Neural-network predictions for known or invented materials (not calculations).

crystal  space group  functional  average phonon frequency [cm-1]
Cs2CrOF5  Cmcm  ML-r2SCAN+U  258
BaLiTe2O7  Ama2, #40  ML-r2SCAN meta-GGA  359
LiCu7Ge8O8N8  Cm  ML-r2SCAN+U  391
HgMgGe  Pnma, #62  ML-r2SCAN meta-GGA  127
FeAl2Te4  I-4, #82  ML-r2SCAN+rVV10  160
MgZnO2  Cm, #8  ML-r2SCAN+rVV10  364
HfPt3  P6_3/mmc, #194  ML-r2SCAN meta-GGA  122
Li4Fe3Ge3O12Cl  P-43n, #218  ML-r2SCAN meta-GGA  386
BeO  P6_3/mmc, #194  ML-r2SCAN meta-GGA  619
AuSbCu  P2_1/c, #14  ML-r2SCAN meta-GGA  108
Dy3SnO7  Amm2, #38  ML-r2SCAN meta-GGA  312
LiCaCrF6  P-31c, #163  ML-r2SCAN+U  306
MgTaMoO6  P4_2nm, #102  ML-r2SCAN+U  379
Er2HfSe5  Pmn2_1, #31  ML-r2SCAN meta-GGA  132
YFe4Mg2  P4_2/mnm, #136  ML-r2SCAN meta-GGA  186
BaCa2S3  P-3m1  ML-r2SCAN+rVV10  176
Mg3CoC2O8  Pmc2_1, #26  ML-r2SCAN+U  524
RbBiS2  R-3m, #166  ML-r2SCAN+rVV10  131
YGe  Cmcm, #63  ML-r2SCAN meta-GGA  147
K6MnCd2O6  I-4, #82  ML-r2SCAN meta-GGA  205
Zr5Sc5Se6S9  P4/mmm, #123  ML-r2SCAN meta-GGA  195
Mg3O(OH)2I2  C2/m, #12  ML-r2SCAN meta-GGA  565
Zn8Se7S  F-43m, #216  ML-r2SCAN meta-GGA  160
DyBe2Mo6Se10  R3m, #160  ML-r2SCAN+rVV10  206
Li4GdBiMo2O12  P1, #1  ML-r2SCAN meta-GGA  362
Y3Bi5O12  I-43m  ML-r2SCAN meta-GGA  286
Li3Ba2B6O12F  P63/m  ML-r2SCAN meta-GGA  559
Ba6SrCaNb4O18  P2/m, #10  ML-r2SCAN meta-GGA  290
BiNb3O9  P2_1/m, #11  ML-r2SCAN meta-GGA  354
RbCa3SiO6  R-3c, #167  ML-r2SCAN meta-GGA  321
AgSiNbO5  P2_1/c, #14  ML-r2SCAN meta-GGA  404
ZrSb  C2/c, #15  ML-r2SCAN meta-GGA  143